Estimated by a model fitted to DFT

Task: estimate the ML-estimated r²SCAN+rVV10 result for P63mc AlN(10-10) on Pnma Sr2Si(100).
Answer: interface separation energy 1.4 J/m^2

Q: What does ML-estimated r²SCAN+rVV10 give for a monoclinic zirconium trisulfide (001)/rhombohedral rhodium trifluoride (01-12) stack?
A: The interface separation energy is 0.5 J/m^2.

Q: What does ML-estimated r²SCAN+rVV10 give for a cubic tantalum nitride (100)/rhombohedral bismuth (01-12) stack?
A: The interface separation energy is 1.1 J/m^2.

Task: estimate the ML-estimated r²SCAN+rVV10 result for a hexagonal chromium aluminum carbide (10-10)/rock-salt thorium monophosphide (100) stack.
Answer: interface separation energy 1.6 J/m^2

Q: What does ML-estimated r²SCAN+rVV10 give for a half-Heusler TaRuSb (110)/rhombohedral KNdS2 (10-14) stack?
A: The interface separation energy is 1 J/m^2.

Q: What does ML-estimated r²SCAN+rVV10 give for an orthorhombic palladium monosilicide (101)/hexagonal Ti2AlC (0001) stack?
A: The interface separation energy is 4.1 J/m^2.

Q: What does ML-estimated r²SCAN+rVV10 give for I4/mcm Pt3Ge(101) on C2/m Ga2O3(100) (remark: this method failed a lab check: work of separation)?
A: The interface separation energy is 0.9 J/m^2.

Q: What does ML-estimated r²SCAN+rVV10 give for I4/mcm Ta2Ni(101) on Fm-3m Pt(111)?
A: The interface separation energy is 5.9 J/m^2.

Q: What does ML-estimated r²SCAN+rVV10 give for I4/mmm SrGa4(103) on Pbcn Rh2O3(010) (remark: this method failed a lab check: work of separation)?
A: The interface separation energy is 2.6 J/m^2.

Q: What does ML-estimated r²SCAN+rVV10 give for a perovskite NdRhO3 (100)/tetragonal silver tetrafluoroaurate (110) stack?
A: The interface separation energy is 1.4 J/m^2.

Task: estimate the ML-estimated r²SCAN+rVV10 result for R-3m CuCrO2(1-102) on Cmce KO(010).
Answer: interface separation energy 0.5 J/m^2

Task: estimate the ML-estimated r²SCAN+rVV10 result for P-3m1 BaMg2Sb2(0001) on P-3m1 PtS2(0001).
Answer: interface separation energy 0.6 J/m^2

Q: What does ML-estimated r²SCAN+rVV10 give for an orthorhombic vanadium monoboride (010)/cubic iron rhodium (100) stack?
A: The interface separation energy is 7.3 J/m^2.

Q: What does ML-estimated r²SCAN+rVV10 give for an orthorhombic bismuth trifluoride (010)/cubic strontium selenide (100) stack?
A: The interface separation energy is 0.6 J/m^2.

Q: What does ML-estimated r²SCAN+rVV10 give for a hexagonal zinc oxide (10-10)/rhombohedral rhodium trifluoride (01-12) stack?
A: The interface separation energy is 1.4 J/m^2.

Task: estimate the ML-estimated r²SCAN+rVV10 result for a cubic nickel monoaluminide (111)/ferroelectric orthorhombic hafnium oxide (100) stack (remark: this method failed a lab check: work of separation).
Answer: interface separation energy 1.5 J/m^2

Q: What does ML-estimated r²SCAN+rVV10 give for an orthorhombic Ta5B6 (010)/fcc silver (100) stack?
A: The interface separation energy is 2.8 J/m^2.

Task: estimate the ML-estimated r²SCAN+rVV10 result for palladium silicide (0001) covered by platinum (111) (remark: this method has passed no lab check, and failed one on pairs that react).
Answer: work of interfacial separation per unit area 3.5 J/m^2

Task: estimate the ML-estimated r²SCAN+rVV10 result for a rhombohedral LaCuO3 (01-12)/cubic MgAu (110) stack.
Answer: interface separation energy 4 J/m^2

Task: estimate the ML-estimated r²SCAN+rVV10 result for an orthorhombic nickel germanide (101)/cubic BaMoO3 (110) stack.
Answer: interface separation energy 1.3 J/m^2

Task: estimate the ML-estimated r²SCAN+rVV10 result for Fm-3m Pd(110) on R-3m PdCoO2(0001).
Answer: interface separation energy 3.7 J/m^2

Task: estimate the ML-estimated r²SCAN+rVV10 result for Fm-3m Ni(100) on R-3m La2GeI2(0001) (remark: this method failed a lab check: work of separation).
Answer: interface separation energy 0.6 J/m^2

Task: estimate the ML-estimated r²SCAN+rVV10 result for P-3m1 Ta2C(10-10) on Pbca HfO2(010) (remark: this method failed a lab check: work of separation).
Answer: interface separation energy 2.9 J/m^2

Task: estimate the ML-estimated r²SCAN+rVV10 result for a L21 Co2FeAl (110)/tetragonal Pt3Ge (101) stack.
Answer: interface separation energy 3.7 J/m^2